Rough figures, taken from calculations and perturbed at random

* α-Al2O3, C_Al-O_i pair: approximate HSE06 distance of the -1/-3 level below the conduction band 2.31 eV
* quartz (SiO2) (P3221), interstitial Cu beside Sn at a Si site: approximate HSE06 (remark: the host may rearrange around Sn_Si–Cu_i(-1)) +1/-1 level below the conduction band minimum 3.27 eV
* bixbyite Y2O3, Hf in place of one Y atom beside Al at an Y site: approximate HSE06 depth of the 0/-1 level below the CBM 0.57 eV
* hafnon, HfSiO4, nearest-neighbor pair of a vacant O site and a missing Hf atom: approximate HSE06 (remark: v_Hf–v_O(-4) may not be converged) energy of the -3/-4 transition below the conduction band bottom 2 eV